Learned estimates of DFT results for real and hypothetical materials:

Zn4Fe metallic glass (2.448 g/cc)
functional: ML-r2SCAN+rVV10
remark: a learned potential made the glass
elastic modulus: 107 GPa

a-Zr-Ni-O-H (20 at.% Ni, 13 at.% O and 11 at.% H, balance Zr, 2.242 g/cc)
functional: ML-r2SCAN+rVV10
remark: a learned potential made the glass
elastic modulus: 103 GPa